Learned estimates of DFT results for materials that may not exist:

[ML-HSE06+SOC] Si0.8125Ge0.1875/Si0.1875Ge0.8125 on Si0.5Ge0.5(110) (remark: this method failed a lab check): hole barrier from the first layer into the second = -0.52 eV
[ML-HSE06+SOC] Si0.0625Ge0.9375/Si0.5Ge0.5 on Si(001) (remark: this method failed a lab check): hole barrier from the first layer into the second = 0.47 eV
[ML-HSE06+SOC] GaAs/GaP on Ge(001) (remark: this method failed a lab check): hole barrier from the first layer into the second = 0.26 eV
[ML-HSE06+SOC] In0.6875Al0.3125As0.5625Sb0.4375–InAlSb (In fraction 0.0625) heterointerface, strained to GaP (001) (remark: this method failed a lab check): hole barrier from the first layer into the second = -0.03 eV
[ML-HSE06+SOC] In0.4375Ga0.5625Sb/InP0.375Sb0.625 on In0.375Al0.625Sb(001) (remark: this method failed a lab check): hole barrier from the first layer into the second = 0.22 eV
[ML-HSE06+SOC] Sn–SiGe (Ge fraction 0.125) heterointerface, strained to Si0.71875Ge0.28125 (001) (remark: this method failed a lab check): hole barrier from the first layer into the second = 0.95 eV
[ML-HSE06+SOC] Zn0.875Mg0.125Se0.625Te0.375/Hg0.25Mg0.75S on Ge(110) (remark: this method failed a lab check): hole barrier from the first layer into the second = 1.49 eV
[ML-HSE06+SOC] Al0.375Ga0.625As0.4375P0.5625–Zn0.6875Cd0.3125S0.625Se0.375 heterointerface, strained to GaAs (001) (remark: this method failed a lab check): hole barrier from the first layer into the second = 0.87 eV
[ML-HSE06+SOC] Al0.5625Ga0.4375As0.625Sb0.375–ZnTe heterointerface, strained to GaSb (001) (remark: this method failed a lab check): hole barrier from the first layer into the second = 0.34 eV
[ML-HSE06+SOC] SiSn (Sn fraction 0.125)–InGaAs (In fraction 0.25) heterointerface, strained to Si (001) (remark: this method failed a lab check): hole barrier from the first layer into the second = -0.08 eV
[ML-HSE06+SOC] AlGaN (Al fraction 0.9375)–Hg0.1875Cd0.0625Zn0.75O heterointerface, strained to GaN (10−10) (remark: this method failed a lab check): hole barrier from the first layer into the second = -0.69 eV
[ML-HSE06+SOC] InGaP (In fraction 0.5625)–AlAs heterointerface, strained to GaAs (110) (remark: this method failed a lab check): hole barrier from the first layer into the second = 0.12 eV
[ML-HSE06+SOC] In0.3125Ga0.6875As0.4375P0.5625–GaAsSb (Sb fraction 0.375) heterointerface, strained to InP (001) (remark: this method failed a lab check): hole barrier from the first layer into the second = -0.39 eV
[ML-HSE06+SOC] SiGe (Ge fraction 0.625)–Si0.46875Ge0.46875Sn0.0625 heterointerface, strained to Si (001) (remark: this method failed a lab check): hole barrier from the first layer into the second = -0.05 eV
[ML-HSE06+SOC] Si–Si0.28125Ge0.59375Sn0.125 heterointerface, strained to Si0.125Ge0.875 (001) (remark: this method failed a lab check): hole barrier from the first layer into the second = -0.58 eV
[ML-HSE06+SOC] In0.3125Al0.6875As0.6875P0.3125–AlAs heterointerface, strained to GaAs (001) (remark: this method failed a lab check): hole barrier from the first layer into the second = 0.15 eV